Machine-learning estimates for possibly hypothetical materials

formula  space group  case  theory  remark  result
Ca7Mg6Si14  P6/mmm, no. 191  -  ML-HSE06  -  estimated VBM–CBM gap 0.00 eV
InGa2AlAs4  I-42m, no. 121  hydrogen at an interstitial site  an ML model of the study of a defect (r2SCAN+rVV10, against HSE06's band edges)  further charges may be stable  defect formation enthalpy at mid-gap E_F under the growth conditions most favourable to the defect 2.01 eV
Mg2ZnAl3(102) surface  Fmmm, no. 69  -  ML-r2SCAN  -  E_surf 0.83 J/m²
CaRe on amorphous HfSiO4  -  -  ML-r2SCAN  a learned potential made the glass; this method failed a lab check  effective work function 3.68 eV
K7NaNb8O16F16  P1, no. 1  cobalt dopant on a sodium site  ML-r2SCAN with HSE06 band edges  further charges may be stable  (0/−) defect level above the top of the valence band 4.20 eV
BaSr3Ag4Au4(201) surface  C2/m, no. 12  -  ML-r2SCAN+rVV10  -  E_surf 0.77 J/m²
Ca2Ti3O8  P4_332, no. 212  Ti_Ca + Ca_Ti antisite pair, charge: 0  ML-r2SCAN  -  swap energy ΔE_swap for two nearby atoms 2.52 eV
Fe6Ga2B  P-62m, no. 189  -  ML-PBEsol  -  bulk resistivity at room temperature 20.6 micro-ohm cm
(Cs,Dy)O_x-inserted amorphous SiO2/HfO2 (inserted cations: 75% Cs, 25% Dy)  -  -  ML-r2SCAN  a learned potential made the glass; this method failed a lab check; the HfO2 is largely crystalline  V_t shift -1.769 V
NaLiBe2I3Br3  C2/m, no. 12  -  ML-r2SCAN  -  CBM effective mass 0.57 m_e
MgNi2O4  Cm  -  ML-HSE06  -  optical dielectric constant 6.35
single-layer WS2 on an IrO2(110) electrode  -  -  ML-r2SCAN+rVV10  -  ideal work of separation (unrelaxed) 0.55 J/m²